Machine-learning estimates for materials that may not exist.

ML-DFT-r2SCAN run on K2SiO3 (Cmce) finished: static k value = 7
ML-DFT-r2SCAN run on Ge in Cu at 650 K finished: Gibbs energy of GB segregation = -0.4 eV
ML-r2SCAN+rVV10 with HSE06 band edges run on tetragonal Re4Si7 (P-4c2), Si_i center (remark: further charges may be stable) finished: (0/−) thermodynamic transition level above the valence band edge = 1.0 eV
ML-r2SCAN+rVV10 with HSE06 band edges run on P213 RuSi(110) on F-43m AlSb(110) finished: valence band step from the substrate to the film = 0.6 eV
ML-r2SCAN+rVV10 run on monolayer MoSSe (S side down) on HfN(100) finished: work of adhesion W_adh for rigid separation = 1.7 J m-2
ML-DFT-r2SCAN run on N in Pt at 450 K finished: Gibbs energy of GB segregation = -0.4 eV
ML-DFT-r2SCAN run on orthorhombic In3ZnAl2 (Cmmm) finished: elastic shear modulus = 11 GPa
ML-HSE06 + SOC run on In0.3125Ga0.6875As0.75Sb0.25/InP heterojunction, coherently strained to (001)-oriented InP (remark: this method failed a lab check) finished: conduction band step from the first layer to the second layer = 0.2 eV